## palladium (Pd), isolated Cr solute atom
ML-DFT (r2SCAN) results
heat of solution with respect to the pure elemental solute: -0.69 eV